Estimated by a model fitted to DFT

ML-r2SCAN+rVV10 run on LaPO4(010) (monazite type)–Ca(111) interface (remark: this method failed a lab check: a work of adhesion's change between two substrates) finished: work of separation = 0.79 J/m²
ML-r2SCAN+rVV10 run on hexagonal CdSe(10-10)/orthorhombic Ba2ZnAs2(010) interface finished: work of separation = 0.81 J/m²